Output of a DFT surrogate:

[ML-r2SCAN+rVV10] monoclinic SnCe₂CaTe₄ (space group P2/m), at T = 300 K: median speed (heat carriers) = 1.67 km/s
[ML-r2SCAN+rVV10] monoclinic Y₄SbSiBa₂ (space group P2/m) (remark: probably metallic, and in good metals electrons carry most of the heat): minimum lattice thermal conductivity = 0.414 W/(m K)
[ML-r2SCAN meta-GGA] trigonal Ni₂ZrTe₂ (space group P3̄m1): reflectance (450 nm) = 41.5 %
[ML-r2SCAN+rVV10 shifted to the HSE06 gap] Ge14H28CoN2O16As4 (space group P-1): Abbe number = 26.1
[ML-r2SCAN+rVV10] orthorhombic Pd₂Bi₂CuBa₃ (space group Imm2): density = 7.59 g/cm³
[ML-r2SCAN meta-GGA] La13Al4V3N6 (space group P63/mmc): reflectance (450 nm) = 47.6 %
[ML-r2SCAN meta-GGA] trigonal AlCu₅Ba (space group P3̄): elastic constant (C12) = 50 GPa
[ML-r2SCAN, against HSE06's band edges] monoclinic LuTaO₄ (lutetium tantalate) (space group P2/c), Sr_Lu center: defect's deepest level, from the nearer band edge = 0.84 eV
[ML-r2SCAN+rVV10] cubic AgSrBaP (space group F4̄3m), at T = 300 K: four phonon percent of heat carrying phonons scattering = 12.2
[ML-r2SCAN meta-GGA] tetragonal Ga₂Pd₄Ca (space group P4₂/mnm): interband ε2 (1.5 eV) = 22.8
[ML-r2SCAN + spin-orbit coupling] orthorhombic ordered Cs₀.₅K₁.₅Se (space group Pmc2₁): conduction spin splitting = 0.0 meV
[ML-r2SCAN meta-GGA] cubic GaMoTi₂ (space group Fm3̄m): magnetisation = 0.043 T